Estimates from a network trained on simulations (not simulated directly).

With ML-GGA-PBEsol, we obtain for the (21$\bar{3}$1) facet of MnNbPd$_{6}$ (space group R$\bar{3}$m, #166) a surface energy per unit area of 1.94 J/m².